| compound | space group | method | electronic permittivity in HSE06 |
|---|---|---|---|
| trigonal LaAcO$_2$Te | P3m1, #156 | ML-HSE06, on the structure from r²SCAN | 5.41 |